# Estimates from a network trained on simulations for materials that may not exist

We ran ML-r2SCAN+rVV10 and HSE06 on hexagonal Ca4OBr6 (P6_3mc, no. 186) and found that its static dielectric constant is 9.1.

We ran ML-r2SCAN on tetragonal Ba8Be2GeSi5B4O28 (P-4, no. 81) and found that its static dielectric constant is 9.9.

When AlCl3 (R-3c) is calculated with ML-r2SCAN, the static dielectric constant is 6.7.

When monoclinic CsTlSiSe3 (P2_1/c, no. 14) is calculated with ML-r2SCAN and r2SCAN+rVV10, the static dielectric constant is 11.6.

We ran ML-r2SCAN on monoclinic BaCaCr2O8 (P2_1, no. 4) and found that its static dielectric constant is 9.3.

We ran ML-r2SCAN and PBEsol+U on CuPd(SO4)2 (C2/m) and found that its static dielectric constant is 9.3.

When monoclinic NaAg3S2 (C2/m, no. 12) is calculated with ML-r2SCAN, the static dielectric constant is 17.1.

When orthorhombic La3TlO6 (Cmc2_1, no. 36) is calculated with ML-r2SCAN, the static dielectric constant is 18.8.

We ran ML-r2SCAN+U, with HSE06's ε∞ on monoclinic AlB3W6O24 (C2/c, no. 15) and found that its static dielectric constant is 8.1.

When monoclinic TaAl3ZnO8 (Cc, no. 9) is calculated with ML-r2SCAN+U and HSE06, the static dielectric constant is 12.5.

When triclinic KRbVAgS4 (P-1, no. 2) is calculated with ML-r2SCAN and r2SCAN+rVV10, the static dielectric constant is 8.0.

We ran ML-r2SCAN on monoclinic BaFe2F8 (C2, no. 5) and found that its static dielectric constant is 10.1.